Surrogate-model predictions

With ML-predicted r2SCAN+rVV10, we obtain for the cubic CsAu(100)/rhombohedral KLaS2(10-14) interface a separation work of 0.4 J/m².